Estimates for ideal, clean interfaces

| Crystal | Theory | Remark | Work of separation [J/m²] |
|---|---|---|---|
| VRh3 (100) grown on IrGe (001) | ML-r²SCAN+rVV10 | - | 4.1 |
| InN (0001)A grown on Sr2NI (0001) | ML-r²SCAN+rVV10 | - | 0.5 |
| C2/m Nb2Se(001) on P63/mmc Be(10-11) | ML-r²SCAN+rVV10 | - | 1.5 |
| P6/mmm VB2(10-12) on Im-3m W(110) | ML-r²SCAN+rVV10 | - | 5 |
| MoN (10-10) grown on LiCl (100) | ML-r²SCAN+rVV10 | this method failed a lab check: work of separation | 0.7 |
| LaMg2 (100) grown on HoTe (100) | ML-r²SCAN+rVV10 | - | 1.4 |
| cubic TaN (100) grown on ZrRh3 (100) | ML-r²SCAN+rVV10 | - | 4 |
| F-43m YNiSb(110) on R-3m RbSmS2(10-14) | ML-r²SCAN+rVV10 | - | 1 |
| LiPb (10-11) grown on Os (0001) | ML-r²SCAN+rVV10 | - | 2.4 |
| Pm-3m YMg(100) on Fm-3m RbI(110) | ML-r²SCAN+rVV10 | this method failed a lab check: work of separation | 0.4 |
| YZn (111) grown on HfB12 (111) | ML-r²SCAN+rVV10 | - | 4.4 |
| F-43m LuNiSb(110) on Fm-3m CaSe(100) | ML-r²SCAN+rVV10 | - | 0.8 |
| NiSb (10-10) grown on ZnGeP2 (110) | ML-r²SCAN+rVV10 | this method failed a lab check: work of separation | 1.4 |
| Fm-3m NbN(100) on Fd-3m YNi2(100) | ML-r²SCAN+rVV10 | - | 2.6 |
| LaZn (110) grown on CeO2 (110) | ML-r²SCAN+rVV10 | this method failed a lab check: work of separation | 2.8 |
| P-6m2 WN(10-12) on Fm-3m CaS(100) | ML-r²SCAN+rVV10 | this method failed a lab check: work of separation | 1.4 |
| Tl (0001) grown on Ni2B (110) | ML-r²SCAN+rVV10 | - | 2.4 |
| Fm-3m Ni(100) on P2/c ScTaO4(010) | ML-r²SCAN+rVV10 | this method failed a lab check: work of separation | 1.5 |
| Ti (10-11) grown on Al (100) | ML-r²SCAN+rVV10 | - | 4 |
| K2PdCl4 (111) grown on LaOCl (001) | ML-r²SCAN+rVV10 | - | 0.3 |
| Au (111) grown on LiTl (111) | ML-r²SCAN+rVV10 | - | 1.7 |
| Pm-3m ErMg(110) on P-3m1 Ni2In3(0001) | ML-r²SCAN+rVV10 | - | 2.5 |
| C2/c Al2Ge2O7(100) on Fd-3m C(100) | ML-r²SCAN+rVV10 | - | 2.3 |
| R-3m KSmS2(10-14) on Pna21 BiInO3(110) | ML-r²SCAN+rVV10 | - | 0.8 |
| Pm-3m BaZrO3(100) on R-3m RbHoS2(0001) | ML-r²SCAN+rVV10 | - | 0.4 |
| Th3N4 (01-15) grown on CaIn2P2 (0001) | ML-r²SCAN+rVV10 | - | 1.5 |
| AlP (110) grown on Sr2PdO3 (001) | ML-r²SCAN+rVV10 | - | 1 |
| Cs (110) grown on HfSe3 (10-1) | ML-r²SCAN+rVV10 | this method failed a lab check: work of separation | 1.1 |
| TaB2 (0001) grown on Ta2N (0001) | ML-r²SCAN+rVV10 | - | 7.8 |
| I4/mmm WSi2(110) on Fm-3m Co2MnGa(110) | ML-r²SCAN+rVV10 | - | 4.2 |
| Im-3m K(100) on P42/nmc ZrO2(001) | ML-r²SCAN+rVV10 | this method failed a lab check: work of separation | 0.6 |
| Cmcm NbB(001) on R-3m B6O(10-11) | ML-r²SCAN+rVV10 | this method failed a lab check: work of separation | 3.5 |